| crystal | symmetry | case | method | remark | result |
|---|---|---|---|---|---|
| Pb(110) on ZnGa2O4(110) | - | - | ML-r2SCAN+rVV10 with HSE06 band edges | this method failed a lab check | barrier height Φ_Bn 0.71 eV |
| Pd3AlGe2 | Pm | - | ML-r2SCAN | - | formation energy from the elements -0.54 eV per atom |
| CsNaLi4Se2S | P4/nmm | - | ML-HSE06 | - | formation energy from the elements -1.33 eV per atom |
| Sr2Si(010) surface | Pnma | from the bulk band edges | ML-r2SCAN | - | ionisation energy 2.86 eV |